Approximate values from a learned model for real and hypothetical materials:

Task: estimate the ML-DFT-r2SCAN result for In4Pd3O12 (space group P4/n).
Answer: hole mass 4 m_e

Task: estimate the ML-r2SCAN+rVV10 result for CsTmCdTe3 (space group Pnnm).
Answer: hole mass 0.5 m_e

Task: estimate the ML-DFT-r2SCAN result for K4SrH6 (space group Cmcm).
Answer: hole mass 4 m_e

Q: What does ML-r2SCAN+rVV10 give for C13H15F3P2OS (space group P21)?
A: The hole mass is 10 m_e.

Q: What does ML-r2SCAN+rVV10 give for Cs2SiTe2S (space group C2/m)?
A: The hole mass is 2.0 m_e.

Task: estimate the ML-r2SCAN+rVV10 result for C14H11LaS2 (space group P-1).
Answer: hole mass 5 m_e

Q: What does ML-r2SCAN+rVV10 give for SrScInBr6 (space group P-31c)?
A: The hole mass is 0.7 m_e.

Q: What does ML-DFT-r2SCAN give for Ce2Te7O17Br2 (space group P2/c)?
A: The hole mass is 1.9 m_e.

Q: What does ML-DFT-r2SCAN give for Na2TlNpO5 (space group Immm)?
A: The hole mass is 3.0 m_e.

Task: estimate the ML-r2SCAN+rVV10 result for Cs3Sr2PaS6 (space group C2/m).
Answer: hole mass 2.8 m_e

Q: What does ML-r2SCAN+rVV10 give for C8H12BClN4Se2Zn (space group P-1)?
A: The hole mass is 6 m_e.

Task: estimate the ML-DFT-r2SCAN result for Na3ScF6 (space group Cm).
Answer: hole mass 18 m_e

Task: estimate the ML-DFT-r2SCAN result for DySbO4 (space group Cmcm).
Answer: hole mass 2.1 m_e

Q: What does ML-r2SCAN+rVV10 give for Ba2MgBi2 (space group Ibam)?
A: The hole mass is 0.4 m_e.

Task: estimate the ML-r2SCAN+rVV10 result for K14H28N2Br6 (space group P-1).
Answer: hole mass 10 m_e

Q: What does ML-r2SCAN+rVV10 give for In4Ge3Pt2Se16 (space group Fmm2)?
A: The hole mass is 1.4 m_e.

Task: estimate the ML-DFT-r2SCAN result for CaAl2SiSe3S3 (space group Ima2).
Answer: hole mass 1.7 m_e

Task: estimate the ML-DFT-r2SCAN result for PbSbO2I (space group Cmcm).
Answer: hole mass 1.1 m_e

Q: What does ML-r2SCAN+rVV10 give for Cs4BaBr6 (space group Cmcm)?
A: The hole mass is 6 m_e.

Task: estimate the ML-DFT-r2SCAN result for HfTi2SeO8 (space group Pmc21).
Answer: hole mass 2.9 m_e

Q: What does ML-DFT-r2SCAN give for Na2ZnSnO4 (space group Pc)?
A: The hole mass is 5 m_e.

Task: estimate the ML-r2SCAN+rVV10 result for MgSb2Se2S2 (space group P63mc).
Answer: hole mass 0.7 m_e

Task: estimate the ML-DFT-r2SCAN result for KH3Te2O6 (space group P21/c).
Answer: hole mass 4 m_e

Task: estimate the ML-DFT-r2SCAN result for K3HgCa2F9 (space group P-3m1).
Answer: hole mass 6 m_e